Sc8S (space group P-62m)
functional: ML-r²SCAN
mean linear thermal expansion at 300 K: 11.1 ppm/K

Rh(110)/monolayer SnS2 contact
functional: ML-r2SCAN+rVV10 with HSE06 band edges
remark: this method failed a lab check
electron barrier: 0.61 eV

rhombohedral NaErS2(10-14)/Ge2Sb2Se5(0001) (P-3m1) heterostructure
functional: ML-r2SCAN+rVV10 with HSE06 band edges
remark: 4f levels left out
valence offset (film less substrate): -0.72 eV

monoclinic manganese(II) molybdate (space group P2_1)
functional: ML-HSE
electronic permittivity: 5.23

interface of In0.25Ga0.75As0.125Sb0.875 with InAlP (In content 75%), coherently strained to (001)-oriented InSb
functional: ML-HSE06 + SOC
remark: this method failed a lab check
electron barrier from the first layer into the second: 0.06 eV

trigonal lanthanum sesquioxide (space group P-3m1), oxygen self-interstitial
functional: ML-DD-RSH-CAM
remark: further charges may be stable
transition level above valence band (+1/0): 1.30 eV

rhombohedral strontium monoaluminate (space group R-3m)
functional: ML-HSE
electronic permittivity: 2.67

amorphous Y44Si37B19 oxynitride with 20% N
functional: ML-r2SCAN with HSE06's shift
remark: a learned potential made the glass; this method failed a lab check
estimated Tauc gap: 4.97 eV

monoclinic LaTa2NbN6 (space group C2/m)
functional: ML-r2SCANh
estimated band gap: 2.10 eV

monoclinic SrEr2O2(P2O7)2 (space group P2_1/c), (100) surface plane
functional: ML-r2SCAN+U
surface energy: 0.56 J/m²

tetragonal K2La6Mn19Fe3Si12Ge6 (space group I-4)
functional: ML-r²SCAN
bulk modulus: 65 GPa

cubic Cu2ZnSi (space group Fm-3m), (110) surface plane
functional: ML-r²SCAN
work function: 4.70 eV

a-Co-Ta-Fe-Y (20 at.% Ta, 19 at.% Fe and 15 at.% Y, balance Co)
functional: ML-r²SCAN
remark: a learned potential made the glass
formation energy: 0.07 eV/atom

interface of CdSe with In0.25Al0.375Ga0.375As0.25Sb0.75, coherently strained to (001)-oriented ZnTe
functional: ML-HSE06 + SOC
remark: this method failed a lab check
hole barrier from the first layer into the second: -1.24 eV

film of B1 ThSe(100) on orthorhombic GeAsSe(001)
functional: ML-r2SCAN+rVV10
remark: this method failed a lab check
work of separation: 1.12 J/m²

hexagonal Sr3Cd3Si2Ge4P12 (space group P6_3/mmc), (20-21) surface plane
functional: ML-r²SCAN
surface energy: 0.73 J/m²